Estimates from a network trained on simulations for known or invented materials (not first-principles results)

When Li6Fe4CuAgAu5 (No. 107) is calculated with ML-DFT (r2SCAN), the ΔEf is -0.17 eV atom⁻¹.

When Sr4Pt3O9 (No. 1) is calculated with ML-r²SCAN+rVV10, the ΔEf is -2.01 eV atom⁻¹.